Neural-network predictions for materials that may not exist.

Calculations on Hf4MgTa3V4N4 in Pm with ML-r2SCAN meta-GGA yield an intrinsic resistivity at 300 K of 54 μΩ-cm.
Calculations on W3CuSi8 in Cmcm with ML-r2SCAN meta-GGA yield a predicted band-gap energy of 0.0 eV.
Calculations on the (110) surface of MnSr2F8 in C2/m (from the bulk band edges) with ML-r2SCAN+rVV10 yield an ionization potential (IP) of 7.6 eV.
Calculations on a WSi2 contact to BAs(001) with ML-r2SCAN meta-GGA yield an interfacial energy of 1.9 J/m².
With an ML model of a learned potential, we obtain for Si-Al-O-N glass (cation ratio Si:Al = 65:35, N/(N+O) = 0.26) a mass density of 2.7 g/cm^3.
With ML-r2SCAN meta-GGA, we obtain for Ca2RuIn in Immm an intrinsic resistivity at 300 K of 27 μΩ-cm.
With ML-r2SCAN meta-GGA, we obtain for Si3Mg4In4 in Immm an ωp of 5.2 eV.
With ML-r2SCAN meta-GGA, we obtain for a NbO contact to c-BN(001) an interfacial energy of 0.2 J/m².